Calculated results with some random noise added

According to approximate HSE, Be on Ga's site next to a vacancy of O in β-Ga2O3 (C2/m) has a (+/-) level relative to the valence band maximum of 3.42 eV.
According to approximate HSE, a Si atom occupying a Hf lattice site paired with interstitial O in HfO2 (hafnium oxide) (Pca21) (remark: some electrons of Si_Hf–O_i(-4) may be the host's own) has a (2-/4-) level relative to the valence band maximum of 4.93 eV.